Calculated results with some random noise added

Crystal, Space group, Case, Functional, Remark, Result
GaN, -, H-Sc pair (H_i–Sc_Ga), approximate HSE06 hybrid DFT, -, "association energy (p-type limit, EF = Ev, > 0 is attractive) 0.71 eV"
monoclinic HfO2, P21/c, Si on Hf's site next to interstitial N, approximate HSE06 hybrid DFT, -, ε(5+/3+) − Ev 0.47 eV
monoclinic ZrO2, P21/c, Nb-Ca pair (NbZr–CaZr), approximate HSE06 hybrid DFT, -, "association energy ((Ca_Zr-Nb_Zr)′′ formed from Ca_Zr′′ + Nb_Zr^×, > 0 is attractive) -0.05 eV"
HfZrO4, Pc, "Sr-N pair (SrHf–NO), ordered alloy", approximate HSE06 hybrid DFT, -, acceptor ionization energy (0/1-) 2.74 eV
alpha-quartz SiO2, -, Zr-N pair (ZrSi–NO), approximate HSE06 hybrid DFT, -, ε(1+/0) − Ev 1.71 eV
Si, -, F-C pair (F_i–C_Si), approximate HSE06 hybrid DFT, -, "association energy (p-type limit, EF = Ev, > 0 is attractive) 0.52 eV"
GeO2, P42/mnm, "S–vacancy pair moving on the O sublattice, rutile, doubly positive", approximate r2SCAN meta-GGA, -, migration barrier in the (0 0 1) plane 2.14 eV
AlN, -, "Zn hopping between interstitial positions, doubly positive", approximate r2SCAN meta-GGA, -, migration barrier in the (0 0 1) plane 1.41 eV
InP, -, Se-O pair (SeP–OP), approximate HSE06 hybrid DFT, the host may rearrange around O_P–Se_P(0), ε(2+/0) − Ev 0.67 eV
Si2N2O, Cmc21, "Ru hopping between interstitial positions, orthorhombic, singly positive, unpaired electrons: 3", approximate r2SCAN meta-GGA, -, E_mig along [0 0 1] 0.35 eV
Y2O3, Ia-3, "Ge hopping between interstitial positions, bixbyite, net charge +4", approximate r2SCAN meta-GGA, -, 3D migration energy barrier Em 1.76 eV
SiC, P63mc, "Al migration by the interstitial mechanism, 4H, charge +1", approximate r2SCAN meta-GGA, -, migration barrier in the (0 0 1) plane 1.55 eV
h-BN, P63/mmc, N on B's site next to O on N's site, approximate HSE06 hybrid DFT, -, ε(1+/0) − Ev 1.84 eV
AlAs, -, vacancy-Te pair (VAs–TeAs), approximate HSE06 hybrid DFT, the host may rearrange around Te_As–v_As(-1); Te_As–v_As can rearrange into a lower defect, acceptor ionization energy (0/1-) 1.49 eV
zircon-type ZrSiO4, -, P-P pair (PSi–PSi), approximate HSE06 hybrid DFT, -, "association energy ((P_Si-P_Si)′′ formed from P_Si′ + P_Si′, > 0 is attractive) -0.21 eV"
hexagonal La2O3, P-3m1, O interstitial (O_i), approximate HSE06 hybrid DFT, the host may rearrange around O_i(+2), ε(2+/0) − Ev 0.54 eV
Ge, -, P-P pair (PGe–PGe), approximate HSE06 hybrid DFT, -, ε(1+/0) − Ev -0.45 eV
rutile SnO2, P42/mnm, Mg on Sn's site, approximate HSE06 hybrid DFT, the host may rearrange around Mg_Sn(+1), ε(1+/0) − Ev 0.26 eV
cubic Sc2O3, Ia-3, vacancy of O next to a vacancy of O, approximate HSE06 hybrid DFT, at or just beyond a band edge in HSE06, ε(1-/2-) − Ev 5.36 eV
sapphire (Al2O3), -, vacancy-Y pair (VO–YAl), approximate HSE06 hybrid DFT, -, "association energy ((Y_Al-V_O)^•• formed from Y_Al^× + V_O^••, > 0 is attractive) 0.77 eV"
C, Fd-3m, "Cu hopping between interstitial positions, diamond-cubic, net charge 0, unpaired electrons: 1", approximate HSE06 hybrid DFT, -, 3D migration energy barrier Em 0.2 eV
2H-WS2, P63/mmc, N on S's site next to Nb on W's site, approximate HSE06 hybrid DFT, -, ε(1-/2-) − Ev 0.98 eV
InGaZnO4, P2/m, "Sn hopping between interstitial positions, ordered crystalline, net charge +4", approximate r2SCAN meta-GGA, "In r2SCAN a form with the displaced host atom further from the guest, or the host further rearranged, lies up to 0.9 eV below the lowest compact form", E_mig along [0 1 0] 1.62 eV
ZnSe, -, vacancy-N pair (VZn–NSe), approximate HSE06 hybrid DFT, N_Se–v_Zn can rearrange into a lower defect, "association energy ((N_Se-V_Zn)′′ formed from N_Se′ + V_Zn′, > 0 is attractive) -0.48 eV"